Estimates, from a fitted model

# ML-estimated elastic constant c11 [gigapascals]; ML-estimated maximum zone-centre phonon frequency [cm^-1]
Mg$_3$As$_{1.42}$N$_{0.58}$ = 125 495
CeMoCSi = 266 669
Co0.7Pd1.3 = 262 238
molybdenum monocarbide (MoC) = 618 591
Be$_2$Ge$_{0.95}$Si$_{0.05}$O$_4$ = 296 1030
Rb$_{0.98}$Cs$_{0.02}$CuCl$_3$ = 25.8 299
ordered Na$_{0.5}$Li$_{1.5}$CrO$_4$ (P$\bar{3}$m1) = 81 956
Mg2TiSiSnO8 = 224 928